Estimated by a model fitted to DFT

| Compound | Method | Remark | Interfacial work of separation [J m-2] |
|---|---|---|---|
| Pnma Cr3C2(100) on P4mm BaTiO3(100) | ML-predicted r2SCAN+rVV10 | this method failed a lab check: work of separation | 3.05 |
| TiSi2(010) [Fddd] grown on TlInTe2(100) [I4/mcm] | ML-predicted r2SCAN+rVV10 | this method failed a lab check: work of separation | 0.89 |